Machine-learning estimates, not calculations

Task: estimate the surrogate hybrid DFT (HSE06) result for I on O's site next to interstitial vanadium (V, which isn't a vacancy) in rutile GeO2 (P42/mnm).
Answer: E_bind for I(O)^{•} + vanadium(i)^{•••} → (I(O)-vanadium(i))^{••••} (energy cost of separating the pair) -0.9 eV

Task: estimate the estimated hybrid DFT (HSE06) result for the Ga(Si)–Zn(Si) center in 4H-SiC.
Answer: E_bind for Ga(Si)′ + Zn(Si)′′ → (Ga(Si)-Zn(Si))′′′ (energy cost of separating the pair) -1.01 eV

Q: What does ML-estimated hybrid DFT (HSE06) give for the Al(Zn)–Zn(i) center in wurtzite ZnO?
A: The E_bind for neutral pair from neutral constituents (energy cost of separating the pair) is -0.68 eV.

Task: estimate the estimated hybrid DFT (HSE06) result for the Au(Si)–Co(i) center in diamond cubic Si (Fd-3m, No. 227).
Answer: E_bind for EF at the CBM (energy cost of separating the pair) 1.36 eV

Q: What does ML-estimated hybrid DFT (HSE06) give for S on O's site next to Te on O's site in α-quartz SiO2 (P3221)?
A: The E_bind for S(O)^{•} + Te(O)^{••} → (S(O)-Te(O))^{•••} (energy cost of separating the pair) is 0.46 eV.

Task: estimate the ML-estimated hybrid DFT (HSE06) result for the Sr(Hf)–Co(i) center in baddeleyite-type HfO2.
Answer: E_bind for EF at midgap (energy cost of separating the pair) 1.25 eV

Task: estimate the estimated hybrid DFT (HSE06) result for the Cl(N)–Zr(Ga) center in wurtzite GaN.
Answer: E_bind for Cl(N)^{×} + Zr(Ga)^{•} → (Cl(N)-Zr(Ga))^{•} (energy cost of separating the pair) 0.24 eV

Q: What does surrogate hybrid DFT (HSE06) give for the Y(Al)–F(i) center in corundum (Al2O3)?
A: The E_bind for EF at the CBM (energy cost of separating the pair) is 0.7 eV.

Task: estimate the estimated hybrid DFT (HSE06) result for the C(O)–W(Ga) center in β-Ga2O3 (C2/m, No. 12).
Answer: E_bind for C(O)^{×} + W(Ga)^{••} → (C(O)-W(Ga))^{••} (energy cost of separating the pair) 0.77 eV

Task: estimate the ML-estimated hybrid DFT (HSE06) result for Cl on S's site next to Sc on Mo's site in 2H-MoS2 (P63/mmc).
Answer: E_bind for Cl(S)^{•} + Sc(Mo)′′ → (Cl(S)-Sc(Mo))′ (energy cost of separating the pair) 1.45 eV

Task: estimate the estimated hybrid DFT (HSE06) result for the Sb(Ga)–Si(As) center in cubic GaAs.
Answer: E_bind for Sb(Ga)^{••} + Si(As)′ → (Sb(Ga)-Si(As))^{•} (energy cost of separating the pair) 0.92 eV

Q: What does surrogate hybrid DFT (HSE06) give for B on Ga's site next to Ga on O's site in InGaZnO4 (P2/m) (an ordered alloy)?
A: The E_bind for neutral pair from neutral constituents (energy cost of separating the pair) is 1.42 eV.

Task: estimate the ML-hybrid DFT (HSE06) result for the Sc(Mg)–Y(Mg) center in B1 MgO.
Answer: E_bind for Sc(Mg)^{×} + Y(Mg)^{×} + e⁻ → (Sc(Mg)-Y(Mg))′ (energy cost of separating the pair) 0.72 eV

Task: estimate the ML-estimated hybrid DFT (HSE06) result for the Lu(Si)–P(Si) center in beta-Si3N4 (P63/m, No. 176).
Answer: E_bind for EF at the VBM (energy cost of separating the pair) 0.41 eV

Task: estimate the surrogate hybrid DFT (HSE06) result for the Hf(Ti)–H(i) center in anatase (TiO2).
Answer: E_bind for neutral pair from neutral constituents (energy cost of separating the pair) -0.09 eV

Q: What does ML-estimated hybrid DFT (HSE06) give for the Si(Sn)–O(i) center in rutile SnO2 (P42/mnm, No. 136)?
A: The E_bind for Si(Sn)^{×} + O(i)^{×} → (Si(Sn)-O(i))^{×} (energy cost of separating the pair) is 0.79 eV.